Estimated by a model fitted to DFT

| compound | symmetry | system | theory | migration barrier [eV] |
|---|---|---|---|---|
| SiC (silicon carbide) | F4̄3m, No. 216 | migration of the N interstitial, 3C, +2 charge state | ML-r²SCAN | 2.48 |